# Learned estimates of DFT results for possibly hypothetical materials

When V2O5 (vanadia) (P1) is calculated with ML-r²SCAN+rVV10, the effective mass of electrons is 2.15 m0.

We ran ML-r²SCAN+U on SrW2O6 (Pbcn) and found that its effective mass of electrons is 5.2 m0.

We ran ML-r2SCAN on Na8Be4SeO7 (P2_1/c) and found that its effective mass of electrons is 0.46 m0.

We ran ML-r2SCAN on AuSO4 (gold(II) sulfate) (Pnma) and found that its effective mass of electrons is 7.3 m0.

When Cs3Ce2AcSe6 (C2/m) is calculated with ML-HSE06 with spin-orbit coupling where it matters, the effective mass of electrons is 12.9 m0.

We ran ML-r2SCAN on Sr5Bi8Zn4O21 (I4/m) and found that its effective mass of electrons is 0.97 m0.

When K3TbF6 (P2_1/c) is calculated with ML-r2SCAN, the effective mass of electrons is 0.58 m0.

When Ga4C3 (R-3m) is calculated with ML-r²SCAN, without spin-orbit coupling, over all directions, the effective mass of electrons is 0.241 m0.

We ran ML-r²SCAN+U on CoFeSi2O6 (P2_1/c) and found that its effective mass of electrons is 22.7 m0.

When Al4SnO7 (C2/c) is calculated with ML-r²SCAN+rVV10, the effective mass of electrons is 0.84 m0.

When InGa3As2P2 (P-43m) is calculated with ML-r²SCAN+rVV10, the effective mass of electrons is 0.082 m0.

We ran ML-r2SCAN on Sr4ZnCd3O8 (Pmn21) and found that its effective mass of electrons is 0.33 m0.